1. amorphous germanium silicon calcium oxide (Ge0.82Si0.12Ca0.06O1.94): ML-r2SCAN+rVV10 (remark: a learned potential made the glass) Young's modulus 49.8 GPa
2. amorphous H-Co (31 at.% Co, balance H, ρ = 2.778 g/cm³): ML-r2SCAN+rVV10 (remark: a learned potential made the glass) Young's modulus 349 GPa
3. amorphous silicon zirconium lanthanum oxide (Si0.74Zr0.23La0.03O1.985): ML-r2SCAN+rVV10 (remark: a learned potential made the glass) Young's modulus 68 GPa
4. Ca-Mg-Zr-Zn glass (21 at.% Mg, 16 at.% Zr and 10 at.% Zn, balance Ca): ML-r2SCAN (remark: a learned potential made the glass; the modulus is about 15% above a fully relaxed glass's) Young's modulus 24.6 GPa
5. amorphous titanium tantalum scandium zirconium oxide (Ti0.74Ta0.11Sc0.11Zr0.04O2): ML-r2SCAN+rVV10 (remark: a learned potential made the glass) Young's modulus 123 GPa
6. melt-quenched amorphous (Ta$_{2}$O$_{5}$)$_{0.316}$(HfO$_{2}$)$_{0.461}$(ZrO$_{2}$)$_{0.224}$: ML-r2SCAN+rVV10 (remark: a learned potential made the glass) Young's modulus 117 GPa
7. amorphous Te-Se-Sb (25 at.% Se and 6 at.% Sb, balance Te): ML-r2SCAN+rVV10 (remark: a learned potential made the glass) Young's modulus 18.5 GPa
8. amorphous Si69Ge25B6 oxide: ML-r2SCAN+rVV10 (remark: a learned potential made the glass) Young's modulus 58 GPa
9. amorphous Se-Ge-Te (10 at.% Ge and 6 at.% Te, balance Se): ML-r2SCAN+rVV10 (remark: a learned potential made the glass) Young's modulus 12.6 GPa
10. amorphous gallium zirconium silicon oxide (Ga0.49Zr0.29Si0.22O1.755): ML-r2SCAN+rVV10 (remark: a learned potential made the glass) Young's modulus 103 GPa
11. amorphous Ta47Te32Ti11Ga10 oxide: ML-r2SCAN+rVV10 (remark: a learned potential made the glass) Young's modulus 74 GPa
12. amorphous tantalum titanium scandium oxide (Ta0.56Ti0.34Sc0.1O2.23): ML-r2SCAN+rVV10 (remark: a learned potential made the glass) Young's modulus 102 GPa
13. amorphous Te-Se-P-Zn (26 at.% Se, 11 at.% P and 8 at.% Zn, balance Te): ML-r2SCAN+rVV10 (remark: a learned potential made the glass) Young's modulus 19.7 GPa
14. amorphous Zr57Co21Pb22: ML-r2SCAN (remark: a learned potential made the glass; the modulus is about 15% above a fully relaxed glass's) Young's modulus 69 GPa
15. amorphous Hf61Sr21Si18 oxynitride with 50% N: ML-r2SCAN+rVV10 (remark: a learned potential made the glass) Young's modulus 120 GPa
16. amorphous Hf64Sc26Al10 oxynitride with 50% N: ML-r2SCAN+rVV10 (remark: a learned potential made the glass) Young's modulus 159 GPa